# ML estimates for possibly hypothetical materials (not simulated directly)

When monoclinic Hf₃V₃Pd₆C₂ in C2/m is calculated with ML-DFT (r2SCAN), the spin polarisation of current is -5 %. When triclinic BiV₃S₆ in P1̄ is calculated with ML-DFT (r2SCAN), the spin polarisation of current is 96 %. We ran ML-DFT (r2SCAN) on rhombohedral Ti₇Mn₂Ga₄Co₂Rh₂ in R3̄m and found that its spin polarisation of current is 0 %. We ran ML-DFT (r2SCAN) on Ru2Ni3Pt4 in C2/m and found that its spin polarisation of current is 5 %. We ran ML-DFT (r2SCAN) on trigonal Hf₃NbAg₂Ir₃Ru₃ in P3m1 and found that its spin polarisation of current is 4 %. When cubic AuCoCuPd in F4̄3m is calculated with ML-DFT (r2SCAN), the spin polarisation of current is 55 %. We ran ML-DFT (r2SCAN) on tetragonal LaYZr₂Ta₂Ru₁₈ in P4/m and found that its spin polarisation of current is 5 %. We ran ML-DFT (r2SCAN) on cubic Re₃Mo₄PN in Fd3̄m and found that its spin polarisation of current is 0 %. We ran ML-r²SCAN+rVV10 on LaIrCl in I4122 and found that its spin polarisation of current is -1 %. We ran ML-DFT (r2SCAN) on MnCo4Pt3 in Immm and found that its spin polarisation of current is 53 %. When tetragonal Zn₇Ga₇Fe₈Pd in P4/nmm is calculated with ML-DFT (r2SCAN), the spin polarisation of current is 54 %. We ran ML-DFT (r2SCAN) on rhombohedral Ca₂Co₁₅Zn₂ in R3̄m and found that its spin polarisation of current is 84 %. When Hf4MnPdPtAu in P63mc is calculated with ML-DFT (r2SCAN), the spin polarisation of current is 11 %. When orthorhombic SrCa₂Cu₂ in Cmc2₁ is calculated with ML-DFT (r2SCAN), the spin polarisation of current is -2 %. We ran ML-DFT (r2SCAN) on orthorhombic W₈Fe₃Cu in C222 and found that its spin polarisation of current is -4 %. When orthorhombic La₂NiB₁₀ in Pbam is calculated with ML-DFT (r2SCAN), the spin polarisation of current is 7 %. When orthorhombic SrCu₂In₅ in Immm is calculated with ML-DFT (r2SCAN), the spin polarisation of current is 16 %. When orthorhombic AgSrFeO₄ in Cmcm is calculated with ML-r²SCAN+U, the spin polarisation of current is 80 %. When ZrMn2Si2 in P3m1 is calculated with ML-DFT (r2SCAN), the spin polarisation of current is 14 %. We ran ML-DFT (r2SCAN) on orthorhombic PdIr₅Fe₆ in Cmmm and found that its spin polarisation of current is 22 %. We ran ML-DFT (r2SCAN) on triclinic Zr₆Co₂CuNi₃ in P1̄ and found that its spin polarisation of current is 3 %. When hexagonal Y₁₆RuRh in P6/mmm is calculated with ML-DFT (r2SCAN), the spin polarisation of current is -1 %. When rhombohedral Si₂CoSn₃Se₈ in R3̄m is calculated with ML-DFT (r2SCAN), the spin polarisation of current is 39 %. When tetragonal Ti₂FeZn₂ in I4₁/amd is calculated with ML-DFT (r2SCAN), the spin polarisation of current is 11 %. We ran ML-DFT (r2SCAN) on Ba2IrH6 in Fm-3m and found that its spin polarisation of current is 6 %. When CaCu5-type ThIr₅ is calculated with ML-DFT (r2SCAN), the spin polarisation of current is 2 %. We ran ML-DFT (r2SCAN) on triclinic Ta₃Ge₃Mo₃Pd₂C₄ in P1 and found that its spin polarisation of current is -5 %. When hexagonal Ti₅Cr₃GaSi₄ in P6̄2m is calculated with ML-DFT (r2SCAN), the spin polarisation of current is -10 %. When orthorhombic TmNiSi₂ in Cmcm is calculated with ML-DFT (r2SCAN) (remark: 4f moments left out), the spin polarisation of current is 12 %. When monoclinic Cr₄Cu₁₁Sb₈As₂ in P2 is calculated with ML-DFT (r2SCAN), the spin polarisation of current is 4 %. When cubic CrMnNiGe in F4̄3m is calculated with ML-DFT (r2SCAN), the spin polarisation of current is 63 %. When monoclinic Ga₂Ru₃Pt₄Rh₉ in C2/m is calculated with ML-DFT (r2SCAN), the spin polarisation of current is -1 %.